Estimates for ideal, clean interfaces

{"compound": "BeO(0001)A/Ba2PCl(01-12) interface", "method": "estimated r2SCAN+rVV10", "work of separation [J/m²]": 0.69}
{"compound": "CrO2(110)/BaAu2P4(011) interface", "method": "estimated r2SCAN+rVV10", "remark": "this method failed a lab check: work of separation", "work of separation [J/m²]": 1.28}
{"compound": "HfRu(110)/RbTmO2(10-11) interface", "method": "estimated r2SCAN+rVV10", "remark": "this method failed a lab check: work of separation", "work of separation [J/m²]": 1.32}
{"compound": "Mo(110) on Zr-ended ZrB2(0001) (aluminium diboride structure)", "method": "estimated r2SCAN+rVV10", "remark": "this method has passed no lab check, and failed one on pairs that react", "work of separation [J/m²]": 4.65}
{"compound": "RhSi(110)/RuSb2(110) interface", "method": "estimated r2SCAN+rVV10", "remark": "this method failed a lab check: work of separation", "work of separation [J/m²]": 1.75}
{"compound": "V3Sn(110)/Au(110) interface", "method": "estimated r2SCAN+rVV10", "work of separation [J/m²]": 4.45}
{"compound": "Y3Ge4(001)/Bi2Al4O9(010) interface", "method": "estimated r2SCAN+rVV10", "remark": "this method failed a lab check: work of separation", "work of separation [J/m²]": 0.84}
{"compound": "R-3m RbLuS2(10-11) on Immm CsO(011)", "method": "estimated r2SCAN+rVV10", "work of separation [J/m²]": 0.4}
{"compound": "RuAl(110)/La2O2S(01-11) interface", "method": "estimated r2SCAN+rVV10", "remark": "this method failed a lab check: work of separation", "work of separation [J/m²]": 1.34}
{"compound": "Cu3Al(001)/WSi2(001) interface", "method": "estimated r2SCAN+rVV10", "work of separation [J/m²]": 2.99}
{"compound": "Cd(10-10)/Cs2S(100) interface", "method": "estimated r2SCAN+rVV10", "remark": "this method failed a lab check: work of separation", "work of separation [J/m²]": 0.42}
{"compound": "YPo(100)/Au(111) interface", "method": "estimated r2SCAN+rVV10", "work of separation [J/m²]": 1.99}
{"compound": "Ti2N(111)–Pt(111) interface", "method": "estimated r2SCAN+rVV10", "remark": "this method has passed no lab check, and failed one on pairs that react", "work of separation [J/m²]": 4.35}
{"compound": "I-42d CdSnAs2(100) on P-4m2 InGaAs2(001) [zincblende (100)]", "method": "estimated r2SCAN+rVV10", "work of separation [J/m²]": 0.63}
{"compound": "YbSi2(11-21)/Ir2P(110) interface", "method": "estimated r2SCAN+rVV10", "work of separation [J/m²]": 3.38}
{"compound": "ThRh3(110)/Bi(0001) interface", "method": "estimated r2SCAN+rVV10", "work of separation [J/m²]": 2.68}
{"compound": "cubic ZrO2(111)/ScCl3(0001) interface", "method": "estimated r2SCAN+rVV10", "work of separation [J/m²]": 0.33}
{"compound": "R-3m KLaO2(10-14) on Pnma Sb2S3(100)", "method": "estimated r2SCAN+rVV10", "work of separation [J/m²]": 0.4}
{"compound": "Cu(100)/TaB(001) interface", "method": "estimated r2SCAN+rVV10", "work of separation [J/m²]": 3.71}
{"compound": "Si2N2O(110)/t-HfO2(001) interface", "method": "estimated r2SCAN+rVV10", "work of separation [J/m²]": 2.8}
{"compound": "Nb(111)/CaF2(111) interface", "method": "estimated r2SCAN+rVV10", "remark": "this method failed a lab check: work of separation", "work of separation [J/m²]": 1.01}
{"compound": "HfB2(0001)/PtSi(101) interface", "method": "estimated r2SCAN+rVV10", "work of separation [J/m²]": 4.64}
{"compound": "Pb(100)/Cu3TaSe4(100) interface", "method": "estimated r2SCAN+rVV10", "remark": "this method failed a lab check: work of separation", "work of separation [J/m²]": 0.74}
{"compound": "Pm(0001)/SrCaSi(001) interface", "method": "estimated r2SCAN+rVV10", "remark": "this method failed a lab check: work of separation", "work of separation [J/m²]": 1.43}
{"compound": "Pnnm Zr2Se(010) on R-3 BiI3(0001)", "method": "estimated r2SCAN+rVV10", "remark": "this method failed a lab check: work of separation", "work of separation [J/m²]": 1.33}
{"compound": "C2/m Pt3Si(11-1) on Fm-3m Au(100)", "method": "estimated r2SCAN+rVV10", "work of separation [J/m²]": 2.85}
{"compound": "LiI(100)/ZnSnSb2(100) interface", "method": "estimated r2SCAN+rVV10", "work of separation [J/m²]": 0.16}
{"compound": "Al(110)/RhF3(10-14) interface", "method": "estimated r2SCAN+rVV10", "remark": "this method failed a lab check: work of separation", "work of separation [J/m²]": 3.75}
{"compound": "Pm-3m NdCd(110) on P21/m ZrSe3(001)", "method": "estimated r2SCAN+rVV10", "remark": "this method failed a lab check: work of separation", "work of separation [J/m²]": 1.78}
{"compound": "Cs2S3(110)/CaIn2P2(0001) interface", "method": "estimated r2SCAN+rVV10", "work of separation [J/m²]": 0.62}
{"compound": "TiSi2(010) [Fddd]/PrMg(111) interface", "method": "estimated r2SCAN+rVV10", "work of separation [J/m²]": 2.61}
{"compound": "LiPb(10-11)/TaRu(110) interface", "method": "estimated r2SCAN+rVV10", "work of separation [J/m²]": 2.4}